Surrogate-model predictions

We ran ML-estimated r2SCAN+rVV10 on a ThN(111)/Ni3S2(21-31) junction and found that its ideal work of separation is 3.38 J/m^2.
We ran ML-estimated r2SCAN+rVV10 on a Pd4S(110)/tetragonal MoO2(100) junction and found that its ideal work of separation is 1.41 J/m^2.
When a TaP(101)/TiSe(10-10) junction is calculated with ML-estimated r2SCAN+rVV10, the ideal work of separation is 1.77 J/m^2.
We ran ML-estimated r2SCAN+rVV10 on a VTc(100)/BaZnO2(10-12) junction (remark: this method failed a lab check: work of separation) and found that its ideal work of separation is 2.65 J/m^2.
When Cmcm SrSn(001) on P-3m1 Nd2O2Se(01-11) is calculated with ML-estimated r2SCAN+rVV10 (remark: this method failed a lab check: work of separation), the ideal work of separation is 0.62 J/m^2.
We ran ML-estimated r2SCAN+rVV10 on a V3B2(110)/IrGe4(0001) junction and found that its ideal work of separation is 4.33 J/m^2.
When a NbO(100)/Cu2ZnGeTe4(001) junction is calculated with ML-estimated r2SCAN+rVV10 (remark: this method failed a lab check: work of separation), the ideal work of separation is 2.48 J/m^2.
When a LaBi(100)/MoSi2(101) junction is calculated with ML-estimated r2SCAN+rVV10, the ideal work of separation is 1.56 J/m^2.
When P4/mmm FePt(101) on Fm-3m Li2Se(111) is calculated with ML-estimated r2SCAN+rVV10 (remark: this method failed a lab check: work of separation), the ideal work of separation is 0.79 J/m^2.
We ran ML-estimated r2SCAN+rVV10 on Pm-3m HoHg(110) on Fd-3m Ti2C(110) and found that its ideal work of separation is 3.18 J/m^2.
We ran ML-estimated r2SCAN+rVV10 on Pm-3m TaIr3(100) on Pmmn Ag3Sn(001) and found that its ideal work of separation is 3.2 J/m^2.
We ran ML-estimated r2SCAN+rVV10 on a Ta2AlC(0001)/CdZnTe2(100) [zincblende (110)] junction (remark: this method failed a lab check: work of separation) and found that its ideal work of separation is 2.28 J/m^2.
When a Zn(0001)/CdTe(111)B junction is calculated with ML-estimated r2SCAN+rVV10 (remark: this method failed a lab check: work of separation), the ideal work of separation is 0.63 J/m^2.
We ran ML-estimated r2SCAN+rVV10 on P-3m1 La2O3(01-11) on F-43m GaAs(111)B and found that its ideal work of separation is 0.9 J/m^2.
When P4/mmm PdHg(101) on Fm-3m DyH2(111) is calculated with ML-estimated r2SCAN+rVV10, the ideal work of separation is 2 J/m^2.
When a Pt(110)/Sr2NI(0001) junction is calculated with ML-estimated r2SCAN+rVV10 (remark: this method failed a lab check: work of separation), the ideal work of separation is 0.67 J/m^2.
We ran ML-estimated r2SCAN+rVV10 on an AgYTe2(101)/SrMg2Bi2(0001) junction and found that its ideal work of separation is 0.57 J/m^2.
We ran ML-estimated r2SCAN+rVV10 on P-62m Pt2Ge(10-10) on P4/mbm Hf3Si2(110) and found that its ideal work of separation is 4.97 J/m^2.
When an YF3(101)/NaYS2(0001) junction is calculated with ML-estimated r2SCAN+rVV10, the ideal work of separation is 0.53 J/m^2.
We ran ML-estimated r2SCAN+rVV10 on Mo-terminated Mo3Si(110) with an Au(111) overlayer (remark: this method has passed no lab check, and failed one on pairs that react) and found that its ideal work of separation is 3.38 J/m^2.
When P3221 SiO2(01-11) on Fm-3m SrCl2(110) is calculated with ML-estimated r2SCAN+rVV10, the ideal work of separation is 1.08 J/m^2.
We ran ML-estimated r2SCAN+rVV10 on P-62m TaN(10-10) on I41md NbP(101) and found that its ideal work of separation is 3.3 J/m^2.
When a Ti2GaC(0001)/SrSb2O6(11-20) junction is calculated with ML-estimated r2SCAN+rVV10 (remark: this method failed a lab check: work of separation), the ideal work of separation is 5.2 J/m^2.
We ran ML-estimated r2SCAN+rVV10 on a RuAl(110)/ZnSb2O6(100) junction (remark: this method failed a lab check: work of separation) and found that its ideal work of separation is 2.72 J/m^2.
We ran ML-estimated r2SCAN+rVV10 on a SrHfO3(001)/BiOF(001) junction and found that its ideal work of separation is 1.18 J/m^2.
When a NbIr(110)/Ag2ZnSiS4(010) junction is calculated with ML-estimated r2SCAN+rVV10 (remark: this method failed a lab check: work of separation), the ideal work of separation is 1.88 J/m^2.
We ran ML-estimated r2SCAN+rVV10 on a CuAu3(100)/NdMg2(100) junction and found that its ideal work of separation is 2.78 J/m^2.
When a Ca4Al6O13(100)/RbLaS2(10-14) junction is calculated with ML-estimated r2SCAN+rVV10, the ideal work of separation is 1.03 J/m^2.
We ran ML-estimated r2SCAN+rVV10 on a Ru7B3(0001)/Li2Se(111) junction (remark: this method failed a lab check: work of separation) and found that its ideal work of separation is 1.55 J/m^2.
We ran ML-estimated r2SCAN+rVV10 on a NiS(11-20)/SnS2(0001) junction (remark: this method failed a lab check: work of separation) and found that its ideal work of separation is 0.27 J/m^2.
We ran ML-estimated r2SCAN+rVV10 on a tetragonal MoO2(101)/LaBO3(011) junction (remark: this method failed a lab check: work of separation) and found that its ideal work of separation is 1.39 J/m^2.
When an YGe3(010)/MnSb(10-10) junction is calculated with ML-estimated r2SCAN+rVV10, the ideal work of separation is 1.78 J/m^2.